All results below come from a machine-learned surrogate that estimates what the named method would give; none is a calculation or measurement. Some random noise has been added.

In this work, the work of separation for a layer of CuAu(101) on a substrate of TaB(111) with C at an areal density of 12.9 nm^-2 sandwiched between them (remark: this method has passed no lab check, and failed one on pairs that react) at the ML-r2SCAN+rVV10 level is 1.4 J/m².
ML-r2SCAN predicts the dopant segregation energy (positive if the dopant prefers the semiconductor interior to every interface site) for the In-on-Ge substitution at the plane of contact between IrGe and Ge(110) (remark: an idealized interface) to be -1.2 eV.
The short answer is that the ML-r2SCAN best-site segregation energy (interface minus semiconductor interior) for the PdGa (relaxed from COD 8103055)/Si(110) heterointerface hosting interstitial Co (remark: an idealized interface) is -2.3 eV.
The ML-r2SCAN value of the dopant segregation energy (best interface site relative to the semiconductor interior, negative if the interface is preferred) for Sb substituting for Si at the interface between Rh and Si(111) (remark: an idealized interface) is about -0.97 eV.
Here the binding energy Eb for neutral pair from neutral constituents (positive = bound) for the (Nb_{i}–H_{i}) defect complex in zinc-blende SiGe (chemically ordered alloy) is given by ML-HSE06 as 1.1 eV.
For a system consisting of substitutional tin on the silicon site next to substitutional fluorine on the oxygen site in alpha-quartz SiO2, the ML-HSE06 binding energy Eb (neutral pair from neutral constituents, energy cost of separating the pair) is about 1.9 eV.
At the ML-HSE06 level, the binding energy E_b (energy released on pairing) for neutral pair from neutral constituents for the (P_Hf + Si_O) complex in ferroelectric orthorhombic hafnium(IV) oxide is 6.0 eV.
[ML-r2SCAN] The work of separation for the Cu(111)/β-gallia-structured Ga2O3(010) boundary decorated with O at a coverage of 3/4 ML (remark: not checked against measurements) is 0.70 J/m².
Turning to Te substituting for Ge at the PtGe2 (CaCl2 type)/Ge(100) interface (remark: an idealized interface), the ML-r2SCAN segregation energy (dopant energy at the best interface site minus that inside the semiconductor) amounts to -2.5 eV.
Here the interstitial binding energy (relative to the existing neutral cluster and a distant neutral interstitial, positive if bound) for the SbV cluster in diamond-cubic Ge (Fd-3m, #227) with a single Ru interstitial attached is given by ML-HSE06 as 3.8 eV.
ML-r2SCAN puts the segregation energy per dopant atom for the amorphous Lu0.8Nb0.2O1.7/Ge(100) heterointerface hosting a single H interstitial (remark: an idealized interface; a learned potential made the glass) at about -0.6 eV.
[ML-HSE06] The pairing energy (energy cost of separating the pair) for neutral defects for Ni on Sr's site next to Ta on Ti's site in tetragonal SrTiO3 (I4/mcm) is -0.09 eV.
